ML-r2SCAN meta-GGA predicts that Ba<sub>3</sub>Sr<sub>2</sub>Ni<sub>10</sub>O<sub>20</sub> (barium strontium nickel oxide) in C2/c has an elastic constant C<sub>66</sub> of 49 GPa.
ML-r2SCAN+rVV10 predicts that NaPH<sub>8</sub>C<sub>2</sub>O<sub>7</sub> in P1 has a predicted dE_g/d ln V of -0.8 eV.
ML-r2SCAN meta-GGA gives Zr2Al2Zn6Ni3 in Pmmm a spin polarisation P(E<sub>F</sub>) of 2 %.
ML-r2SCAN meta-GGA gives Ni<sub>20</sub>Al<sub>3</sub>P<sub>6</sub> (nickel aluminum phosphide) in Fm-3m an upper limit of the phonon spectrum of 450 cm⁻¹.